Formula & Space group & Theory & Spin polarization of the current [%] \\
\hline
HfZn3Cu12Si2Hg8 & Pm & ML-r2SCAN & 13 \\
V6GaC4 & Cmcm & ML-r2SCAN & -3 \\
V3Mn4Zn & P4/mmm & ML-r2SCAN & 67 \\
Y2CoN3 & Pmmn & ML-r2SCAN & -2 \\
MnTiC2 & I41/amd & ML-r2SCAN & -5 \\
YNiAl2 & P4_2/mnm & ML-r2SCAN & 15 \\
TiIr2Zn & C2/m & ML-r2SCAN & 10 \\
Ba8NiAg2 & C2/m & ML-r2SCAN+rVV10 & 3 \\
MnRuZn2 & I4/mmm & ML-r2SCAN & 36 \\
MgMnB4 & Pbam & ML-r2SCAN & 11 \\
WNi15Zn4 & P4/mmm & ML-r2SCAN & 11 \\
CaSc3Ru2 & R-3m & ML-r2SCAN & 2 \\
Nb2Pt9Cu & P4/mmm & ML-r2SCAN & 6 \\
Sr5Cu2Zn & I4/mcm & ML-r2SCAN & -6 \\
Y6Fe2Ir & R-3m & ML-r2SCAN & 16 \\
MoCrSi & P-62m & ML-r2SCAN & -14 \\
GaCr2Mn & F-43m & ML-r2SCAN & 30 \\
CrAlBi2 & Pmn2_1 & ML-r2SCAN & 3 \\
Al3Fe2Ni & P4/mmm & ML-r2SCAN & 20 \\
Zn2Ni4IrRu & Pm & ML-r2SCAN & 28 \\
VMnAu & Pnma & ML-r2SCAN & 33 \\
Ti2NbMn2 & Cmcm & ML-r2SCAN & -7 \\
SrPd2Ir3 & P6/mmm & ML-r2SCAN & 7 \\
Ba2Mn2FeNi2Ge5 & P-4m2 & ML-r2SCAN & 34 \\